Neural-network predictions for real and hypothetical materials

Crystal; Symmetry; Functional; Bulk modulus [GPa]
YInWO6; P2/c, monoclinic; ML-DFT (r2SCAN); 164